About these data: all values are estimated by a machine-learned model of the named method and are neither calculated nor measured. Some random noise has been added.

This section concerns an Au–N defect pair (Au$_{i}$–N$_{i}$) in diamond-cubic Ge (No. 227), whose complex binding energy for neutral defects (energy cost of separating the pair) in ML-HSE is 1.7 eV.
[ML-HSE] The binding energy (positive if they attract) (between neutral defects) for a nearest-neighbor Cr_Si–F_O pair in sinoite (Si2N2O) is 5.2 eV.
Question: For an interstitial vanadium atom at the interface between Mo3Ga (relaxed from COD 4003990) and Si(111) (remark: an idealized interface), what is the segregation energy in ML-r²SCAN? Answer: about -2.3 eV.
Note on a single zirconium adatom as a nearest neighbour of the hydrogen-on-S substitution in ML MoS2: neutral binding energy (referenced to the two isolated neutral defects, positive if pairing is favoured) with ML-HSE is about 2.12 eV.
For sulfur at a site normally held by Si at an interface site in the Hf5Ge3 (Mn5Si3 type)/SiGe(001) stack (remark: an idealized interface), we find the ML-r²SCAN segregation energy (energy change on moving the dopant from inside the semiconductor to its most stable interface site) to be about -3.72 eV.
System: phosphorus at a site normally held by Si where Yb3Ge5 (AlB2 type with ordered vacancies) meets Si(111) (remark: an idealized interface); functional: ML-r²SCAN; dopant segregation energy (positive if the dopant prefers the semiconductor interior to every interface site): about -1.0 eV.
Q: What is the ML-r²SCAN+rVV10 interfacial work of separation (both surfaces relaxed, impurity retained by the one that binds it more strongly) for Rh(111) on orthorhombic perovskite-type SrHfO3(001) with nitrogen at 0.33 monolayer coverage where the two meet (remark: this method failed a lab check: a work of adhesion's change between two substrates)? A: 1.19 J m-2.
ML-r²SCAN relaxed film-substrate work of separation for the Nb(110)/BaO-ended cubic perovskite-type BaTiO3(001) boundary decorated with 6.3 atoms of boron per square nanometre (remark: not checked against measurements): 1.0 J m-2.
Modelling TiN(001) on anti-CdI2-type Ta2C(01-11) with 2.9e14 atoms/cm² of hydrogen trapped beneath the film (remark: not checked against measurements) with ML-r²SCAN, one finds that the relaxed separation work is 1.6 J m-2.
This section concerns RuAl(110) on CrB-type NbB(111) with oxygen at a dose of 4.9e14 cm^-2 where the two meet (remark: not checked against measurements), whose work of separation in ML-r²SCAN is about 2.6 J m-2.
